Approximate values: calculated results with some random noise added.

Our approximate hybrid DFT (HSE06) estimate of the E_bind (> 0 is attractive) for EF at the CBM for a Sn atom occupying a Hf lattice site complexed with a N atom occupying an O lattice site (Sn_Hf–N_O) in baddeleyite-type hafnium oxide (remark: some electrons of N_O–Sn_Hf(-3) may be the host's own) is -0.08 eV.
The approximate hybrid DFT (HSE06) prediction for the E_bind (> 0 is attractive) for EF at the VBM of the H interstitial complexed with a vacancy on the Se sublattice (Hᵢ–V_Se) in 2H-tungsten diselenide is about 1.2 eV.
The short answer is that the approximate DFT (r2SCAN) E_bind (> 0 is attractive) for (Ga_Si-S_O)• from Ga_Si× + S_O• for Ga on Si's site next to S on O's site in alpha-quartz SiO2 (P3221) is about 2.5 eV.
The E_bind (> 0 is attractive) for (La_Al-La_Al)•• from La_Al• + La_Al• for a La atom occupying an Al lattice site complexed with a La atom occupying an Al lattice site (La_Al–La_Al) in α-alumina, according to approximate PBE0, is about 0.24 eV.
Estimated E_bind (> 0 is attractive) for (Mg_Hf-Si_Hf)× from Mg_Hf× + Si_Hf× for Mg on Hf's site next to Si on Hf's site in monoclinic HfO2 (P21/c) (remark: the host may rearrange around Mg_Hf–Si_Hf(0)) (approximate DFT (r2SCAN)): 1.65 eV.
